Surrogate-model predictions for known or invented materials.

Calculations on VGe (P213) with ML-DFT-r2SCAN (remark: without LO-TO splitting) yield a maximum zone-center phonon frequency (no LO-TO splitting) of 312 cm⁻¹.

Calculations on BiTa6Y3O21 (P21, no. 4) with ML-r2SCAN+rVV10 yield an electron effective mass m* of 2.25 m_0.

Calculations on PbBaGeS4 (P21/m, no. 11) with ML-r2SCAN+rVV10 yield a hole eff. mass of 1.21 m_0.

Calculations on AuNiBa3 (C2/m, no. 12) with ML-r2SCAN+rVV10 yield a plasma energy of 1.95 eV.

With ML-r2SCAN+rVV10 with HSE06 band edges, we obtain for an AlInN2(010) [wurtzite (10-10)]/cesium lead fluoride (100) heterostructure a ΔEv (AlInN2 relative to CsPbF3) of -0.64 eV.

With ML-r2SCAN with hybrid band edges, we obtain for tungsten diselenide monolayer covered by amorphous Ti2Ho2O7 (remark: a learned potential made the glass; this method failed a lab check; 4f levels left out) a conduction band offset (CBO, Ti2Ho2O7 minus WSe2) of 1.25 eV.

Calculations on Ti6Ge19As48Se27 glass with ML-DFT-r2SCAN (remark: a learned potential made the glass) yield an ε(0) of 14.7.

Calculations on 56La2O3·44Nb2O5 glass with ML-r2SCAN+rVV10 (remark: a learned potential made the glass) yield a formation energy per atom (E_form) of -3.41 eV atom⁻¹.

Calculations on Fm-3m YH2(111) on R-3m AgHfO2(01-12) with ML-r2SCAN+rVV10 with HSE06 band edges (remark: this method failed a lab check) yield an n-SBH of 0.36 eV.

With ML-RPBE, we obtain for the Pt3CrZr4(102) surface (I4/mcm, no. 140) an adsorption energy of OH calculated with the RPBE functional of -2.00 eV.

With ML-DFT-r2SCAN, we obtain for the PtFeNi2O6(010) surface (P21/c, no. 14) a specific surface energy of 1.42 J/m^2.

With ML-DFT-r2SCAN, we obtain for the (010) surface of Sr2CuCl6 (Cmce) (from the bulk band edges) an IP of 6.99 eV.